Predictions of a model fitted to DFT for known or invented materials (not first-principles results)

Crystal, Theory, Remark, Work of separation with slabs frozen at the interface geometry [J/m2]
largely disordered TiZn on amorphous Al2O3, ML-DFT-r2SCAN, a learned potential made the glass, 2.92
Ta₃La on an a-SiO₂ substrate, ML-DFT-r2SCAN, a learned potential made the glass, 2.12
AuLu on amorphous HfO2 with 4.5 O/nm² between them, ML-DFT-r2SCAN, a learned potential made the glass, 4.16
OsW on an a-HfO₂ substrate, ML-DFT-r2SCAN, a learned potential made the glass, 2.86
AuMo on an a-HfSiO₄ substrate, ML-DFT-r2SCAN, a learned potential made the glass, 0.51
crystalline Ca3Sn on amorphous ZrO2 with 7 O/nm² between them, ML-DFT-r2SCAN, a learned potential made the glass, 3.35
largely disordered Au₃Lu on an a-HfO₂ substrate, ML-DFT-r2SCAN, a learned potential made the glass, 2.59
"crystalline IrTc on an a-HfO₂ substrate, with 7 interfacial O atoms per nm²", ML-DFT-r2SCAN, a learned potential made the glass, 2.10